These calculated values have been blurred a little, so none is exact

Task: estimate the approximate r2SCAN result for Sb(i)^-1 in Al2O3 (θ-phase).
Answer: hopping barrier for long-range diffusion (along [0 1 0]) 0.14 eV